Machine-learning estimates, not calculations

## zinc-blende Si0.5Ge0.5 in F-43m, no. 216, vacancy on the Si sublattice next to C in an interstitial position, modeled as an ordered alloy
estimated hybrid DFT (HSE06) results
remark: shallow levels aren't counted
transition level below conduction band (+1/0): 0.98 eV

## Si2N2O in Cmc21, I on N's site next to interstitial Mn
ML-predicted hybrid DFT (HSE06) results
binding energy (positive if they attract) (I_N(+2) + Mn_i(+2) → I_N–Mn_i(+4)): -2.14 eV

## rutile TiO2 in P42/mnm, no. 136, Ti on the O site next to a vacancy on the Ti sublattice
estimated hybrid DFT (HSE06) results
binding energy (positive if they attract) (Fermi level at the host's own trapped hole's level): 1.89 eV

## HfZrO4 in Pc, Si on Zr's site next to Zn on Zr's site, an ordered alloy
ML-estimated hybrid DFT (HSE06) results
binding energy (positive if they attract) (Si_Zr(+1) + Zn_Zr(+1) → Si_Zr–Zn_Zr(+2)): 0.72 eV

## GaP in F-43m, no. 216, Be hopping between interstitial positions, zinc-blende, 2+ charge state
ML-DFT (r2SCAN) results
migration barrier: 0.73 eV

## beta-Ga2O3, Nb-on-Ga substitution next to a vacancy on the O sublattice
estimated hybrid DFT (HSE06) results
remark: shallow levels aren't counted
transition level above valence band (+4/+2): 2.19 eV

## wurtzite GaN in P63mc, Na on Ga's site next to interstitial Ni
surrogate hybrid DFT (HSE06) results
remark: shallow levels aren't counted
transition level above valence band (-1/-2): 3.01 eV

## o-HfO2 in Pca21, no. 29, La-on-Hf substitution next to Cu in an interstitial position
ML-predicted hybrid DFT (HSE06) results
remark: shallow levels aren't counted
transition level above valence band (+2/+1): 0.77 eV

## MgO in Fm-3m, no. 225, Cl-on-O substitution next to a vacancy on the O sublattice
surrogate hybrid DFT (HSE06) results
remark: shallow levels aren't counted
transition level above valence band (+3/+2): 2.3 eV

## diamond cubic Si in Fd-3m, no. 227, substitutional Na impurity next to vanadium in an interstitial position
ML-hybrid DFT (HSE06) results
remark: shallow levels aren't counted
transition level above valence band (+2/+1): 0.23 eV

## CuAu-I ordered In0.5Ga0.5As, Ge-on-Ga substitution next to a vacancy on the In sublattice, modeled as an ordered alloy
ML-estimated hybrid DFT (HSE06) results
binding energy (positive if they attract) (Ge_Ga(+1) + v_In(-2) → Ge_Ga–v_In(-1)): 0.64 eV

## YF3 in Pnma, no. 62, N hopping between interstitial positions, orthorhombic, 3+ charge state
surrogate DFT (r2SCAN) results
migration barrier: 1.04 eV